La2Zr3Mo2O15    ML-estimated Young's modulus    100 gigapascals
OK so Al1.036Si0.8702Ni0.0458Pt0.046 has an ML-estimated Young's modulus of 120 GPa.
At room temperature, Nb5Ag has an ML-estimated elastic modulus of 133 GPa.
CaIr0.5Ru0.5O3 is associated with an ML-estimated Young modulus of 150 GPa.
Hint: Ga2Si3PbS10 has an ML-estimated Young's modulus of 30.8 GPa.